The numbers that follow are not calculations or measurements: all are machine-learned estimates of what the specified method would give. Some random noise has been added.

Surrogate HSE06 puts the binding energy (cost of moving the two defects far apart, all species neutral) for SiGe containing an interstitial C atom and Hf occupying one Si site as nearest neighbours at 1.8 eV.
Surrogate HSE06 predicts the interstitial-to-cluster binding energy for germanium containing interstitial Pd attached to a vacant site bordered by one Si in substitutional positions (remark: all defects neutral) to be 3.9 eV.
With the surrogate r2SCAN functional, the relaxed interfacial work of separation for NiAl(110) deposited over Cl at an areal density of 8.7 nm^-2 on rock salt-type HfN(001) (remark: not checked against measurements) works out to 0.1 J/m².
In the surrogate HSE06 description of substitutional Fe with a single Hf interstitial as its nearest neighbour in germanium, the binding energy (drop in energy from two distant neutral defects to one neutral pair) is 2.5 eV.
For the H_i defect located at the Si(001)/TiAl (L10) boundary (remark: an idealized interface), we find the surrogate r2SCAN interface segregation energy to be -1.2 eV.
Going by surrogate HSE06, the binding energy (neutral pair relative to its separate neutral parts, positive if bound) for an extra Ag atom between lattice sites as a nearest neighbour of the La vacancy in LaAlO3 should be about 9.00 eV.
Evaluating the defect-pair binding energy (all species neutral, positive for attraction) for the 1NN complex of the Li interstitial with F on the O sublattice in θ-Al2O3 with surrogate HSE06 gives about -0.23 eV.
Property: binding energy (neutral pair relative to its separate neutral parts, positive if bound); system: the product of the C_i defect falling into the V_Ti defect in TiO2 (P42/mnm); surrogate HSE06 value: 6.41 eV.
The surrogate r2SCAN value of the bulk-to-interface segregation energy for Al at a site normally held by Ge at the interface of Ge(111) with an overlayer of Tl (remark: an idealized interface) is about -0.17 eV.
For an interface between HfSn (relaxed from COD 2310242) and Si(001) containing the N_Si substitutional defect (remark: an idealized interface), the solute segregation energy (energy with the dopant at its preferred interface site less that with it in the semiconductor) expected from surrogate r2SCAN is about -2.9 eV.
In the surrogate r2SCAN description of a single Cr interstitial at the buried interface of Zr5Si3-covered Si(111) (remark: an idealized interface), the segregation energy (dopant energy at the best interface site minus that inside the semiconductor) is -3.21 eV.
Method: surrogate HSE06; property: pairing energy (isolated neutral defects minus neutral pair, positive if bound); structure: interstitial Hf as a nearest neighbour of the F-on-Ge substitution in SiGe, ordered as zinc blende (the real alloy is random); value: about 2.6 eV.
[surrogate r2SCAN] The best-site segregation energy (interface minus semiconductor interior) for P on a host lattice site at the interface of Hf4CuSi4 on SiGe(110) (remark: an idealized interface) is about -1.65 eV.
